## a-SiO2/(Na,Ta)Ox/a-HfO2 (Na:Ta = 75:25 in the interlayer)
ML-DFT (r2SCAN) results
remark: a learned potential made the glass; this method failed a lab check; the HfO2 is largely crystalline
ΔVT: -1.33 V

## a-SiO2/(Tb,Ca)Ox/a-HfO2 (Tb:Ca = 50:50 in the interlayer)
ML-DFT (r2SCAN) results
remark: a learned potential made the glass; this method failed a lab check; the HfO2 is largely crystalline
ΔVT: -0.68 V

## stack with a mixed oxide of polonium (50%) and lithium (50%) between amorphous SiO2 and amorphous HfO2 at a coverage of 3.6×10¹⁴ cations/cm²
ML-DFT (r2SCAN) results
remark: a learned potential made the glass; this method failed a lab check; the HfO2 is largely crystalline
ΔVT: -1.03 V

## amorphous SiO2/HfO2 with an oxide layer of 75% Ta and 25% Yb
ML-DFT (r2SCAN) results
remark: a learned potential made the glass; this method failed a lab check; the HfO2 is largely crystalline
ΔVT: -0.12 V